None of the values below was calculated or measured; each is a machine-learned estimate of what the named method would yield. Some random noise has been added.

For a pair of adjacent defects in Ga2O3 comprising an interstitial Ta atom and a single Re atom replacing Ga (remark: all defects neutral), the binding energy expected from ML-estimated HSE06 is about 0.5 eV.
In ML-estimated r2SCAN, the relaxed film-substrate work of separation associated with the Au(001)/TiSi(110) (FeB structure) interface after the addition of a sheet density of 6.3e14 Al atoms per cm² (remark: not checked against measurements) is 1.7 J/m².
Here the pair binding energy (neutral charge states, negative if unbound) for the nearest-neighbour pair of interstitial Mo and substitutional Au on the Ge site in Ge (Fd-3m) is given by ML-estimated HSE06 as 1.23 eV.
Note on an interface between Ta2AlC and Si(111) containing N substituting for Si (remark: an idealized interface): segregation energy (minimum dopant energy over interface sites minus its energy within the semiconductor) with ML-estimated r2SCAN is about -3.3 eV.
Based on ML-estimated r2SCAN, the segregation energy (best interface site versus semiconductor bulk, negative values favour pile-up) for one In atom in place of a host Ge atom in the interfacial region of Sr/Ge(001) (remark: an idealized interface) is estimated at about -1.00 eV.
